Surrogate-model predictions

* Nb$_{5}$Te$_{4}$(100)/Ti$_{2}$C(110) interface: ML-predicted r2SCAN+rVV10 work of interfacial separation 2.26 J m-2